# Predictions of a model fitted to DFT

NiGe contact on AlN(0001) | ML-r²SCAN with HSE06 band edges (remark: this method failed a lab check) | φ_Bn 2.6 eV
ScIn3 contact on 6H-SiC(000-1) | ML-r²SCAN with HSE06 band edges (remark: this method failed a lab check) | φ_Bn 1.5 eV
PtSn2 contact on 3C-SiC(110) | ML-r²SCAN with HSE06 band edges (remark: this method failed a lab check) | φ_Bn 0.7 eV
YNi on Si(110), with segregated Li | ML-r²SCAN with HSE06 band edges (remark: this method failed a lab check) | φ_Bn 0.4 eV